Estimated by a model fitted to DFT

A complex of a substitutional La atom and a substitutional C atom in diamond-cubic Ge was studied in ML-predicted HSE06, where its binding energy for (C_{Ge}–La_{Ge})[-] from C_{Ge}[0] + La_{Ge}[-] (energy released on pairing) equals 1.02 eV.
S on O's site next to interstitial Cl in α-quartz GeO2 in P3121 was studied in ML-HSE06 (remark: shallow levels aren't counted), where its (-/0) CTL above the VBM equals 3.67 eV.